ML estimates for materials that may not exist (not calculations):

| compound | space group | case | functional | remark | result |
|---|---|---|---|---|---|
| β-AlIn0.25Ga0.75O3/β-Al0.75In0.5Ga0.75O3 on β-Al0.5Ga1.5O3(−201) | - | - | an ML model of a dielectric-dependent hybrid+SOC | this method failed a lab check | E_v(β-AlIn0.25Ga0.75O3) - E_v(β-Al0.75In0.5Ga0.75O3) -0.37 eV |
| AlLiC | P63mc | - | ML-DFT-r2SCAN | - | shear modulus μ 118 GPa |
| Ge5H12ClAlO | P21/c | - | ML-r2SCAN+rVV10 | - | CBM effective mass 1.09 m₀ |
| Co2Sc2SbP | C2 | (0 0 1) surface plane | ML-DFT-r2SCAN | - | specific surface energy 1.55 J/m^2 |
| Ag2CrSb2Te8S2 | R3m | - | ML-DFT-r2SCAN | - | electrical resistivity at 300 K 148 μΩ-cm |
| Ag3InZnMg21 | Pnnm | - | ML-DFT-r2SCAN | - | bulk modulus 45.4 GPa |
| Al2SrP2 | Pnma | (2 0 1) surface plane | ML-r2SCAN+rVV10 | - | specific surface energy 0.91 J/m^2 |
| Ru | P63/mmc | dilute-limit Sn incorporation | ML-DFT-r2SCAN | - | enthalpy of solution from the pure element 0.83 eV |
| monolayer GeS in contact with Co(10-10) | - | - | ML-r2SCAN+rVV10 with HSE06 band edges | this method failed a lab check | electron barrier height 0.84 eV |
| IrCo2Al | Amm2 | - | ML-DFT-r2SCAN | - | estimated VBM–CBM gap 0.00 eV |
| InYTe3 | Ama2 | - | ML-r2SCAN+rVV10 | - | ΔH_f -1.02 eV per atom |
| C6H18SGe2 | C2/c | - | ML-r2SCAN+rVV10 | - | estimated VBM–CBM gap 4.39 eV |
| ScIr2 in contact with AlGaAs2(001) | - | - | ML-r2SCAN with HSE06 band edges | this method failed a lab check | electron barrier height 0.65 eV |
| ScPd in contact with O-terminated diamond(001) | - | - | ML-r2SCAN with HSE06 band edges | this method failed a lab check | electron barrier height 3.68 eV |
| monolayer HfS2 in contact with Ir(111) | - | - | ML-r2SCAN+rVV10 | - | work of separation without relaxation 1.37 J/m^2 |
| interface of Ba0.5Ca0.5Hf0.25Sn0.75O3 with SrZr0.25Ti0.75O3, coherently strained to (001)-oriented PbHf0.75Ti0.25O3 | - | - | an ML model of a dielectric-dependent hybrid+SOC | this method failed a lab check | E_c(SrZr0.25Ti0.75O3) - E_c(Ba0.5Ca0.5Hf0.25Sn0.75O3) -0.74 eV |
| Rb2FeCoF8 | Pmmm | - | ML-r2SCAN+U | - | ΔH_f -2.70 eV per atom |
| MgBeAlNbN4 | Pc | - | ML-DFT-HSE06 | - | high-frequency dielectric constant 5.13 |
| Ni10RhCa2 | Pbam | - | ML-DFT-r2SCAN | - | Drude plasma energy ħΩ_p 3.56 eV |
| interface of β-Al0.25In0.5Ga1.25O3 with β-Al1.25In0.25Ga0.5O3, coherently strained to (010)-oriented β-Al1.25Ga0.75O3 | - | - | an ML model of a dielectric-dependent hybrid+SOC | this method failed a lab check | E_c(β-Al1.25In0.25Ga0.5O3) - E_c(β-Al0.25In0.5Ga1.25O3) 1.17 eV |
| LaYMg2ZnCu | P-62m | - | ML-DFT-PBEsol | - | electrical resistivity at 300 K 66 μΩ-cm |
| HfMo2 in contact with Si(110) | - | - | ML-DFT-r2SCAN | - | interface energy 0.17 J/m^2 |
| amorphous Sb94Ta6 oxide | - | - | ML-DFT-HSE06 | a learned potential made the glass | estimated E_g (with band tails) 3.47 eV |
| PbCdTl2F6 | Fm-3m | - | ML-DFT-HSE06 | - | estimated VBM–CBM gap 4.39 eV |
| Ga2AsSbO8 | Cmmm | at 300 K | ML-DFT-r2SCAN | - | lattice thermal conductivity without isotope scattering 23.2 W m⁻¹ K⁻¹ |
| Cu2PSe3 | P21/c | - | ML-r2SCAN+rVV10 | - | shear modulus μ 19.1 GPa |
| amorphous Zn54Si30Ga16 oxide | - | - | ML-DFT-r2SCAN | a learned potential made the glass | DC dielectric constant 9.2 |
| CdSr2SbP | Cmc21 | - | ML-r2SCAN+rVV10, quasi-harmonic to first order | - | direction-averaged linear expansion coefficient α_L(300 K) computed with the r2SCAN functional 13.4 ppm/°C |
| Ni2Cr22Ti2Sr4O47 | P3 | - | ML-r2SCAN+U | - | CBM effective mass 21.9 m₀ |
| amorphous Y50Hf50 oxynitride with 62% N | - | - | ML-r2SCAN+rVV10 | a learned potential made the glass | formation energy -2.48 eV per atom |
| AgAsO3 | P21/m | - | ML-DFT-r2SCAN | without LO-TO splitting | maximum zone-center phonon frequency (no LO-TO splitting) 888 cm-1 |
| Al2LaCd3Se6 | P4/mmm | - | ML-DFT-HSE06 | - | estimated VBM–CBM gap 0.00 eV |